Q: What does ML-DFT (r2SCAN) give for Si2NiRh6 [Fmmm, #69]?
A: The mean-field critical temperature is 111 K.

Task: estimate the ML-r2SCAN+rVV10 result for V_Sb^{0} in In4AsSb3 [P-43m, #215] (Sb-rich).
Answer: formation energy without structural relaxation 3.14 eV

Q: What does ML-hybrid DFT (HSE06) give for CsGaSnCl5 [P-6, #174]?
A: The estimated smallest direct gap is 3.50 eV.

Task: estimate the ML-r2SCAN+U shifted to the HSE06 gap result for brownmillerite C4AF.
Answer: Abbe number 23.3

Task: estimate the ML-r2SCAN+U result for MnSc2VO6 [P1] (at 300 K).
Answer: κ_lat (c axis) 7.3 W/(m·K)

Task: estimate the ML-r2SCAN+U result for Fe14CrTiO16 [Pmmm, #47].
Answer: elastic anisotropy index Aᵁ 0.32

Q: What does ML-DFT (r2SCAN) give for Zn3Ga2Sn2SiN8 [Pc, #7]?
A: The conduction-band effective mass along c is 0.193 mₑ.

Task: estimate the ML-DFT (r2SCAN) result for Sr3Fe4 [Cmcm].
Answer: lowest of the three principal unscreened plasma energies 1.22 eV

Task: estimate the ML-DFT (r2SCAN) result for Sc2Ir3Al9 [Pmmm, #47].
Answer: imaginary dielectric function ε2 (interband only) at 2 eV 18.9

Task: estimate the ML-DFT (r2SCAN) result for Ca2Au2Ga [Immm, #71].
Answer: lowest of the three principal unscreened plasma energies 3.16 eV

Q: What does ML-DFT (r2SCAN) give for Ca2ZrGaO6 [P2_1/c, #14]?
A: The ρ is 4.60 g/cm3.

Q: What does ML-DFT (r2SCAN) give for Nd5As10Pt2Au3 [P1, #1]?
A: The imaginary dielectric function ε2 (interband only) at 1.5 eV is 20.1.

Task: estimate the ML-r2SCAN+rVV10 result for Sc5CSe5 [C2/m, #12].
Answer: bare conduction-electron plasma energy Ep 2.74 eV

Task: estimate the ML-r2SCAN+rVV10 result for Ni3SiSe5 [P63mc].
Answer: highest magnetic moment on any atom 1.12 Bohr magnetons

Task: estimate the ML-DFT (r2SCAN) result for Ca3YbS4 [Pmmm].
Answer: imaginary relative permittivity (2nk) at 633 nm 0.6

Q: What does ML-DFT (r2SCAN) give for La9Y6Si5Ge5 [Pmmn, #59]?
A: The ρ is 5.56 g/cm3.